Surrogate-model predictions

Q: What does ML-r2SCAN+rVV10 give for a film of tetragonal Sn(110) on monoclinic As2Te3(201) (remark: this method failed a lab check: work of separation)?
A: The work of separation is 0.54 J/m².